Surrogate-model predictions

At the ML-estimated r2SCAN+rVV10 level, the Nd(0001)/SiO$_{2}$(101) (P4$_{1}$2$_{1}$2) interface (remark: this method failed a lab check: work of separation) shows an ideal work of separation of 2.8 J m⁻².

According to ML-estimated r2SCAN+rVV10, the VB(010)/LiBr(100) interface (remark: this method failed a lab check: work of separation) has an ideal work of separation of 0.8 J m⁻².